ML-DFT (r2SCAN) gives BiSb₃Se₆ in P2₁/m an E_f of -0.3 eV per atom.

ML-r2SCAN+rVV10 gives MoPt₃P₅ in Pca2₁ a modulus of rigidity of 106 GPa.

ML-hybrid DFT (HSE06) predicts that Mg2B9C2 in Pc has a predicted band gap of 0.9 eV.

ML-r2SCAN+rVV10 gives a-Ta₂₁.₃La₆.₂Si₃.₄O₆₉.₂ (remark: a learned potential made the glass) a formation energy of -3.2 eV per atom.